Estimates, from a fitted model

# ML-estimated room-temperature thermal conductivity [W m⁻¹ K⁻¹]; ML-estimated volume modulus [GPa]; ML-estimated ΔH_f [eV/atom]; ML-estimated Debye characteristic temperature [K]; ML-estimated volume per atom [Å³]
Li4Co4Bi | 13, 58, -0.13, 282, 14.35
Rb3Mg2TiSn2F19 | 1.4, 38.5, -3.18, 326, 15.02
KGaTe2 | 1.3, 19.9, -0.82, 164, 32.2
Cl5TeH2N | 0.77, 10.7, -0.44, 166, 21.5
Al0.2B0.8N | 37, 270, -1.33, 1308, 7.70
NaFe2Se3 | 2.6, 22.9, -0.63, 189, 23.1
Cs3Bi2I6Br3 | 0.20, 12.3, -1.12, 111, 44.0
KCaF3 (potassium calcium fluoride) | 4.4, 50, -3.74, 419, 16.75